# Approximate values from a learned model

Nd7Mo7O30 (space group R-3) by ML-HSE06 -> electronic dielectric constant 5.0
Sr$_2$ScMoO$_6$ (space group P2$_1$/c) by ML-r2SCAN+U and HSE06 -> electronic dielectric constant 4.9
CsAlAuTe$_2$ (space group Cmme) by ML-r²SCAN -> optical dielectric constant calculated with r2SCAN 6.0
Ge$_2$SiS$_2$ (space group C2/m) by ML-r²SCAN -> optical dielectric constant calculated with r2SCAN 9
AgScS$_2$ (space group P$\bar{3}$m1) by ML-HSE06 -> electronic dielectric constant 7.7
KLiZnGeP$_4$ (space group I$\bar{4}$) by ML-HSE06 -> electronic dielectric constant 7.5
CsCoVF$_6$ (space group P$\bar{1}$) by ML-HSE06 -> electronic dielectric constant 2.3
dialuminum tritelluride (space group I4$_1$md) by ML-r2SCAN and r2SCAN+rVV10 -> electronic dielectric constant 5.9